Q: What does ML-DFT-r2SCAN give for Ca2SeO (R-3m) (temperature: 300)?
A: The average lattice thermal conductivity κL at 300 K without isotope scattering (Boltzmann transport equation, r2SCAN) is 6.9 W/m·K.

Q: What does an ML model of a dielectric-dependent hybrid + SOC give for a La0.5Bi0.5Al0.75Sc0.25O3/PbTiO3 heterostructure (substrate: K0.5Ag0.5NbO3(001)) (remark: this method failed a lab check)?
A: The Ev(La0.5Bi0.5Al0.75Sc0.25O3) - Ev(PbTiO3) is -0.82 eV.

Task: estimate the ML-r2SCAN+rVV10 result for amorphous Ge16Si32S52 (remark: a learned potential made the glass).
Answer: energy of formation ΔEf -0.38 eV/atom

Q: What does ML-r2SCAN+rVV10 give for In24GeBi22Pd (P-4m2)?
A: The bulk modulus B is 40.2 GPa.